Task: estimate the ML-r2SCAN+U result for tetragonal GeSi(PO4)2 (I4/mmm, No. 139).
Answer: K 92 GPa